Estimated by a model fitted to DFT

Within estimated DFT-HSE06, B on Ge's site next to W on Ge's site in zinc-blende SiGe (F-43m) (an ordered alloy) (remark: shallow levels aren't counted) is found to have a transition level above valence band (0/-1) of 0.99 eV.

A nearest-neighbor In$_\text{Ga}$–Si$_\text{As}$ pair in zinc blende GaAs (F$\bar{4}$3m) was studied in ML-estimated DFT-HSE06, where its binding energy (positive if they attract) (In_Ga(0) + Si_As(-1) → In_Ga–Si_As(-1)) equals -0.04 eV.

Within ML-predicted DFT-HSE06, a nearest-neighbor Cd$_\text{In}$–La$_\text{In}$ pair in zinc blende InP is found to have a binding energy (positive if they attract) (between neutral defects) of 0.14 eV.

Within ML-predicted DFT-HSE06, a nearest-neighbor Al$_\text{Si}$–H$_\text{i}$ pair in α-quartz SiO$_{2}$ is found to have a binding energy (positive if they attract) (Al_Si(0) + H_i(+1) → Al_Si–H_i(+1)) of 0.51 eV.

Within surrogate DFT-HSE06, a nearest-neighbor As$_\text{O}$–V$_\text{Si}$ pair in hafnon (HfSiO$_{4}$) is found to have a binding energy (positive if they attract) (Fermi level at the valence band's top) of 6.95 eV.

Within ML-DFT-r2SCAN, interstitial nitrogen (N$_\text{i}$) diffusion in zinc blende GaP (singly positive) is found to have a migration barrier of 1.46 eV.

Within estimated DFT-HSE06, Y on Ga's site next to interstitial Be in wurtzite GaN (P63mc) is found to have a binding energy (positive if they attract) (between neutral defects) of 0.37 eV.

In on Sn's site next to S on O's site in α-SnO (P4/nmm) was studied in ML-DFT-HSE06, where its binding energy (positive if they attract) (In_Sn(-1) + S_O(0) + h⁺ → In_Sn–S_O(0)) equals 0.25 eV.

A nearest-neighbor Lu$_\text{Si}$–Be$_\text{i}$ pair in 4H-SiC was studied in ML-DFT-HSE06, where its binding energy (positive if they attract) (Lu_Si(-1) + Be_i(0) → Lu_Si–Be_i(-1)) equals 0.58 eV.

Within ML-estimated DFT-HSE06, In on Zr's site next to interstitial N in monoclinic ZrO2 (P21/c) (remark: shallow levels aren't counted) is found to have a transition level above valence band (0/-2) of 2.84 eV.

Within ML-estimated DFT-HSE06, a nearest-neighbor As$_\text{N}$–Nb$_\text{Al}$ pair in 2H-AlN is found to have a binding energy (positive if they attract) (Fermi level at mid-gap) of 0.57 eV.

Within surrogate DFT-HSE06, Hf on In's site next to interstitial Fe in bixbyite In2O3 (Ia-3) is found to have a binding energy (positive if they attract) (Hf_In(+1) + Fe_i(+2) → Hf_In–Fe_i(+3)) of -0.69 eV.